Surrogate-model predictions

monoclinic ZrO2, Sn in place of one Zr atom beside N at an O site by ML-predicted HSE06 => fixed-charge binding energy (q = +5) 0.5 eV
α-Al2O3, P on Al's site next to Zr on Al's site by surrogate HSE06 => binding energy (attraction positive) for P_Al(-4) + Zr_Al(-1) → P_Al–Zr_Al(-5) 1.99 eV
rock-salt MgO, nearest-neighbor pair of a Cu atom at an interstitial site and Sc on the Mg site by ML-HSE06 (remark: shallow levels aren't counted) => +3/+2 thermodynamic level (from VBM) 1.92 eV
beta-Si3N4 [P63/m], C occupying one Si site adjacent to In occupying one Si site by ML-HSE06 => binding energy (positive if they attract) (C_Si(-2) + In_Si(-1) → C_Si–In_Si(-3)) -0.3 eV
crystalline InGaZnO4, with Ga and Zn ordered in rows, single K atom replacing Zn as a nearest neighbour of one Ag atom in place of a host In atom by ML-predicted HSE06 (remark: shallow levels aren't counted) => position of the +2/+1 level above the VBM 0 eV
o-HfO2 [Pca21], interstitial H next to interstitial Na by ML-estimated HSE06 => energy lowering upon pairing, H_i(+1) + Na_i(+1) → H_i–Na_i(+2) -0.08 eV
rutile SnO2 [P42/mnm], empty O lattice site and Li on the Sn sublattice side by side by ML-predicted HSE06 => binding energy in the neutral charge state 5.48 eV
SiC, Mn(i) in the 0 charge state, 3C by ML-r2SCAN => activation energy for migration 2.39 eV
wurtzite ZnO [P63mc], N atom at an interstitial site paired with interstitial O by estimated HSE06 (remark: shallow levels aren't counted) => position of the 0/-1 level above the VBM 1.93 eV
wurtzite GaN [P63mc], Cd on Ga's site next to Ga on N's site by estimated HSE06 (remark: shallow levels aren't counted) => 0/-1 level relative to the VBM 2.62 eV
zinc-blende CdTe [F-43m], one Fe atom in an interstitial position as a nearest neighbour of an extra Cd atom between lattice sites by surrogate HSE06 => binding energy of the neutral pair 0.41 eV
Pt [Fm-3m], H_i, fcc by surrogate r2SCAN => migration energy 0.63 eV